A fitted model's guesses for real and hypothetical materials (not calculations)

ML-HSE06 run on rubidium silver technetium fluoride (RbAgTcF6) (space group F-43m) finished: estimated electronic band gap = 4.3 eV
ML-HSE06 run on SiGeTe2I4 (space group Pmmm) finished: estimated electronic band gap = 1.1 eV
ML-G0W0 with spin-orbit coupling run on Rb2Sb2OS3 (space group P31m) finished: estimated electronic band gap = 2.7 eV
ML-HSE06 run on barium ruthenium fluoride (BaRuF6) (space group R-3m) finished: estimated electronic band gap = 2.5 eV
ML-HSE06 run on Hf-Ru-Pt-In compound HfRuPtIn (space group F-43m) finished: estimated electronic band gap = 0.0 eV
ML-HSE06 run on Mg5SO12H8 (space group P-1) finished: estimated electronic band gap = 6.7 eV
ML-DD-RSH-CAM with spin-orbit coupling run on Ho2SiI2 (space group R-3m) (remark: 4f levels left out) finished: estimated electronic band gap = 0.5 eV
ML-HSE06 run on Bi2Po2Se (space group R-3m) finished: estimated electronic band gap = 0.2 eV
ML-HSE06 run on TiV2Te2PtO13 (space group P-3) finished: estimated electronic band gap = 2.9 eV
ML-HSEsol run on cesium cadmium lanthanum telluride (CsCd2LaTe4) (space group I-42m) finished: estimated electronic band gap = 1.9 eV
ML-HSE06 run on lithium scandium hafnium sulfide (LiScHf2S6) (space group P-31m) finished: estimated electronic band gap = 2.2 eV
ML-HSE06 run on hafnium manganese carbide (HfMnC) (space group C2/m) finished: estimated electronic band gap = 0.0 eV
ML-HSE06 run on strontium bromide (SrBr2) (space group Fm-3m) finished: estimated electronic band gap = 5.4 eV
ML-HSE06 run on Pd-Ru-Al compound Pd2RuAl2 (space group Cmc21) finished: estimated electronic band gap = 0.0 eV
ML-HSE06 run on scandium cobalt sulfide (Sc7CoS5) (space group Cmcm) finished: estimated electronic band gap = 0.0 eV
ML-HSE06 run on thallium barium iodide (Tl2BaI4) (space group Cmmm) finished: estimated electronic band gap = 3.3 eV